Machine-learning estimates for possibly hypothetical materials (not first-principles results).

| Crystal | Symmetry | Functional | Splitting between the lowest CB and the next like-spin CB [eV] |
|---|---|---|---|
| orthorhombic K₂VCl₅ | Fmm2, no. 42 | ML-r2SCAN+U+rVV10 | 0.86 |
| rhombohedral Cs₂CeIn₂O₆ | R3̄m, no. 166 | ML-r2SCAN+U | 0.01 |